* Ac2CuAg3Ga4 (Fm-3m): ML-r2SCAN meta-GGA reflectivity for light of wavelength 633 nm 63.2 %
* Pd4Pt2Ag (R-3m, #166): ML-r2SCAN meta-GGA reflectivity for light of wavelength 633 nm 72.9 %
* CeCo2Sn2 (I4/mmm, #139): ML-r2SCAN meta-GGA reflectivity for light of wavelength 633 nm 45.4 %
* Ta4AlZnFe18C5 (P2_1/m, #11): ML-r2SCAN meta-GGA reflectivity for light of wavelength 633 nm 54.2 %
* CoNiGe (P6_3/mmc, #194): ML-r2SCAN meta-GGA reflectivity for light of wavelength 633 nm 53.2 %
* AuCo (Pnma, #62): ML-r2SCAN meta-GGA reflectivity for light of wavelength 633 nm 66.2 %
* Ti2RuPt5 (Pbam, #55): ML-r2SCAN meta-GGA reflectivity for light of wavelength 633 nm 62.0 %
* Ba2Mg6Al (C2/m, #12): ML-r2SCAN meta-GGA reflectivity for light of wavelength 633 nm 66.4 %
* Gd2Hf10Zn2Cr17 (I-43m): ML-r2SCAN meta-GGA reflectivity for light of wavelength 633 nm 54.6 %
* Nb12MnTl3 (Pnna): ML-r2SCAN meta-GGA reflectivity for light of wavelength 633 nm 61.0 %
* BCuAl2 (R-3m, #166): ML-r2SCAN meta-GGA reflectivity for light of wavelength 633 nm 57.3 %
* Ga2RhS4 (Imma, #74): ML-r2SCAN meta-GGA reflectivity for light of wavelength 633 nm 25.6 %
* YMg4Al2 (Cmmm, #65): ML-r2SCAN meta-GGA reflectivity for light of wavelength 633 nm 67.7 %
* CaZn2Ge9 (P6/mmm): ML-r2SCAN meta-GGA reflectivity for light of wavelength 633 nm 55.1 %
* SrZr2Mn2Si5 (Pm, #6): ML-r2SCAN meta-GGA reflectivity for light of wavelength 633 nm 49.6 %
* Mg3ZrIn4 (I4/mmm, #139): ML-r2SCAN meta-GGA reflectivity for light of wavelength 633 nm 63.7 %
* MgPd9Sn2 (C222_1, #20): ML-r2SCAN meta-GGA reflectivity for light of wavelength 633 nm 63.9 %
* Y3Mg4Au4 (P-4): ML-r2SCAN meta-GGA reflectivity for light of wavelength 633 nm 66.2 %
* LaNiLi (C2/m): ML-r2SCAN meta-GGA reflectivity for light of wavelength 633 nm 54.2 %
* WCrB (Pnma, #62): ML-r2SCAN meta-GGA reflectivity for light of wavelength 633 nm 55.5 %
* RhZn6 (C2/c, #15): ML-r2SCAN meta-GGA reflectivity for light of wavelength 633 nm 56.2 %
* LaNi2Ga5 (Immm, #71): ML-r2SCAN meta-GGA reflectivity for light of wavelength 633 nm 56.3 %
* La4Ir2C5 (Pmm2, #25): ML-r2SCAN meta-GGA reflectivity for light of wavelength 633 nm 41.5 %
* Y2CoNiZn (Imm2, #44): ML-r2SCAN meta-GGA reflectivity for light of wavelength 633 nm 55.8 %
* Y2HfAuC (P4/mmm, #123): ML-r2SCAN meta-GGA reflectivity for light of wavelength 633 nm 42.3 %
* MgPtSnIn (P4mm, #99): ML-r2SCAN meta-GGA reflectivity for light of wavelength 633 nm 71.1 %
* BaGa2Al (P4/mmm, #123): ML-r2SCAN meta-GGA reflectivity for light of wavelength 633 nm 62.8 %
* Zn5Rh2Pd (Pbam, #55): ML-r2SCAN meta-GGA reflectivity for light of wavelength 633 nm 55.9 %
* HfGaMg (Cmmm): ML-r2SCAN meta-GGA reflectivity for light of wavelength 633 nm 52.8 %
* La2Ni5Zn12 (R-3m, #166): ML-r2SCAN meta-GGA reflectivity for light of wavelength 633 nm 59.0 %
* Pd3Se2 (C2/c, #15): ML-r2SCAN meta-GGA reflectivity for light of wavelength 633 nm 59.6 %
* Pt2Ir6BAs (R-3m, #166): ML-r2SCAN meta-GGA reflectivity for light of wavelength 633 nm 65.3 %